Estimates, from a fitted model

For each compound: ML-estimated bandgap [eV]; ML-estimated θ_D [kelvin]; ML-estimated bulk modulus [gigapascals]
Pr2SnS4O = 1.96 288 74
F-43m GaP0.5Sb0.5 = 1.44 338 72
Fm-3m TmN0.98Li0.02 = 1.94 473 187
InCuSe0.1S1.9 = 1.44 271 66
Rb0.93Nb0.75Mo2.25Se3 = 0.79 184 30.2
NaSbSe0.5S1.5 = 1.61 211 25.1
DyCuSO = 2.86 321 104
NaTmTl4SnS6 = 1.86 168 29.5